{"formula": "monoclinic BHMg₂O₄", "sg": "No. 4", "xc": "ML-r2SCAN", "largest clamped film e31f [C/m²]": 0.54}
{"formula": "monoclinic O₁₁Ti₄Zn₄", "sg": "No. 6", "xc": "ML-r2SCAN+U shifted to the HSE06 gap", "estimated onset above band gap [eV]": 0.152}
{"formula": "monoclinic Br₆PbRb₂Tl₂", "sg": "No. 12", "xc": "ML-r2SCAN+rVV10", "estimated least direct gap slope with log volume [eV]": 0.98}
{"formula": "triclinic C₅Hf₆MnTaZr", "sg": "No. 1", "xc": "ML-r2SCAN", "sunlight absorbed by an opaque piece [%]": 49.5}
{"formula": "monoclinic Au₄Rh₂Zn₅", "sg": "No. 10", "xc": "ML-r2SCAN", "mean interband ε2 from 800 to 2500 nm": 41.6}
{"formula": "Y3AsP2", "sg": "I4/mmm", "xc": "ML-r2SCAN+rVV10", "elastic constant (C33) [GPa]": 203}
{"formula": "monoclinic Bi₂GaPt₂", "sg": "No. 11", "xc": "ML-r2SCAN", "reflectance (650 nm) [%]": 61.7}
{"formula": "tetragonal InLaO₂Te", "sg": "No. 107", "xc": "ML-r2SCAN", "electron Frohlich coupling": 1.11}
{"formula": "tetragonal Ba₂CoLi₂O₂Se₂", "sg": "No. 139", "xc": "ML-r2SCAN", "magnon bandwidth [meV]": 44}
{"formula": "monoclinic F₇PdRb₃(110) slab", "sg": "No. 8", "case": "from the bulk band edges", "xc": "ML-HSE06", "electron affinity [eV]": 3.88}
{"formula": "PdGa on AlGaN2(10-10)", "xc": "ML-r2SCAN with HSE06 band edges", "remark": "this method failed a lab check", "hole barrier [eV]": 2.13}
{"formula": "monoclinic Mn₄PdPt₁₈W", "sg": "No. 12", "xc": "ML-r2SCAN", "highest plasma frequency [eV]": 3.21}
{"formula": "orthorhombic AlFrH₂", "sg": "No. 63", "xc": "ML-r2SCAN shifted to the HSE06 gap", "efficiency of an ideal solar cell 0.5 μm thick by direct absorption [%]": 30.9}
{"formula": "tetragonal H₈Na₂SrZr", "sg": "No. 82", "xc": "ML-r2SCAN", "distance to the next conduction band [eV]": 1.27}
{"formula": "monoclinic F₄MnSn", "sg": "No. 5", "xc": "ML-r2SCAN+U+rVV10 shifted to the HSE06 gap", "refractive index at long wavelengths": 1.73}
{"formula": "rhombohedral MgSb₂", "sg": "No. 166", "xc": "ML-r2SCAN", "cohesive energy [eV/atom]": 2.41}
{"formula": "Mg2W3O8", "sg": "P63mc", "xc": "ML-r2SCAN", "hole density of states mass [m_e]": 13.1}
{"formula": "trigonal N₂Sc₄Zr", "sg": "No. 156", "xc": "ML-r2SCAN", "reflectance (650 nm) [%]": 43.8}
{"formula": "monoclinic calcium pyrovanadate (Ca₂V₂O₇)", "sg": "No. 12", "xc": "ML-r2SCAN", "mean longitudinal polar phonon [meV]": 65.6}
{"formula": "orthorhombic CsHPd", "sg": "No. 63", "xc": "ML-r2SCAN", "elastic constant (C12) [GPa]": 12}
{"formula": "orthorhombic AlPr₄Si₃", "sg": "No. 25", "xc": "ML-r2SCAN", "resistivity times mean free path along best axis [×10⁻¹⁶ Ω m²]": 14.0}
{"formula": "hexagonal Al₅Ca₃", "sg": "No. 194", "xc": "ML-r2SCAN", "elastic constant (C44) [GPa]": 34.9}
{"formula": "tetragonal CuGe₄MoO₁₆Pd₂", "sg": "No. 139", "xc": "ML-r2SCAN+U+rVV10", "hole mass (along c) [m_e]": 5.4}
{"formula": "rhombohedral Ba₆Nb₄O₁₈Sn", "sg": "No. 166", "case": "Fe on the Nb site", "xc": "ML-HSE06", "remark": "further charges may be stable", "transition level below conduction band (+1/0) [eV]": 4.05}